Surrogate-model predictions

ML-predicted HSE06 gives an As_O substitution next to an O_i interstitial in monoclinic HfO2 (remark: shallow levels aren't counted) a distance of the +1/-1 level below the conduction band of 2.46 eV.
surrogate HSE06 predicts that substitutional Be on the C site directly beside Ti occupying one Si site in 4H-SiC (remark: shallow levels aren't counted) has an energy of the 0/-1 transition below the conduction band bottom of 2.09 eV.
ML-HSE06 gives a nearest-neighbor pair of an extra, interstitial Cl atom and Au on the Si site in diamond cubic Si (Fd-3m) (remark: shallow levels aren't counted) a ε(0/-1) measured down from the conduction band edge of 0.26 eV.
ML-estimated HSE06 gives N on the C sublattice with Ag on the C sublattice as its nearest neighbour in C (Fd-3m) (remark: shallow levels aren't counted) a transition level below conduction band (-1/-2) of 1.72 eV.